Surrogate-model predictions

surrogate r2SCAN predicts that W_int with charge +4 in SrTiO3 (tetragonal) has a migration barrier of 2.76 eV.